Calculated results with some random noise added

According to approximate HSE06 hybrid DFT, a pair made of a beryllium atom occupying a gallium lattice site and a beryllium atom occupying a gallium lattice site (BeGa–BeGa) in monoclinic Ga<sub>2</sub>O<sub>3</sub> has an E<sub>bind</sub> (> 0 is attractive) for neutral pair from neutral constituents of -0.08 eV.
At the approximate HSE06 hybrid DFT level, a pair made of a nitrogen atom occupying an oxygen lattice site and a hafnium atom occupying a silicon lattice site (NO–HfSi) in α-quartz O<sub>2</sub>Si shows an E<sub>bind</sub> (> 0 is attractive) for neutral pair from neutral constituents of -0.92 eV.
At the approximate HSE06 hybrid DFT level, Al on Zn's site next to a vacancy of Ga in InGaZnO4 (P2/m) (an ordered alloy) (remark: Al_Zn–v_Ga(-2) can rearrange into a lower defect; Al_Zn–v_Ga can rearrange into a lower defect; the host may rearrange around v_Ga(0); v_Ga can rearrange into a lower defect) shows an E<sub>bind</sub> (> 0 is attractive) for Fermi level in the middle of the gap of 0.87 eV.
According to approximate HSE06 hybrid DFT, a pair made of interstitial lithium and a strontium atom occupying a hafnium lattice site (Li<sub>i</sub>–Sr<sub>Hf</sub>) in monoclinic HfO<sub>2</sub> (P2<sub>1</sub>/c) has an E<sub>bind</sub> (> 0 is attractive) for Sr<sub>Hf</sub><sup>2-</sup> + Li<sub>i</sub><sup>+</sup> ⇌ (Sr<sub>Hf</sub>-Li<sub>i</sub>)<sup>-</sup> of 1.02 eV.
According to approximate HSE06 hybrid DFT, a pair made of a silicon vacancy and an oxygen atom occupying a nitrogen lattice site (VSi–ON) in beta-N<sub>4</sub>Si<sub>3</sub> (remark: the host may rearrange around O_N–v_Si(+1); O_N–v_Si can rearrange into a lower defect; v_Si can rearrange into a lower defect) has an E<sub>bind</sub> (> 0 is attractive) for Fermi level at the valence band maximum of 2 eV.
At the approximate HSE06 hybrid DFT level, Mn on Ga's site next to a vacancy of Ga in wurtzite GaN (P63mc) shows an E<sub>bind</sub> (> 0 is attractive) for Mn<sub>Ga</sub><sup>0</sup> + V<sub>Ga</sub><sup>0</sup> ⇌ (Mn<sub>Ga</sub>-V<sub>Ga</sub>)<sup>0</sup> of 1.19 eV.
According to approximate HSE06 hybrid DFT, a pair made of a substitutional arsenic atom and a substitutional arsenic atom (AsSi–AsSi) in diamond cubic Si (Fd-3m) has an E<sub>bind</sub> (> 0 is attractive) for As<sub>Si</sub><sup>+</sup> + As<sub>Si</sub><sup>+</sup> ⇌ (As<sub>Si</sub>-As<sub>Si</sub>)<sup>2+</sup> of -0.75 eV.
At the approximate HSE06 hybrid DFT level, a pair made of a nitrogen atom occupying an oxygen lattice site and a germanium atom occupying an yttrium lattice site (NO–GeY) in cubic O<sub>3</sub>Y<sub>2</sub> shows an E<sub>bind</sub> (> 0 is attractive) for Ge<sub>Y</sub><sup>+</sup> + N<sub>O</sub><sup>2+</sup> ⇌ (Ge<sub>Y</sub>-N<sub>O</sub>)<sup>3+</sup> of 1.06 eV.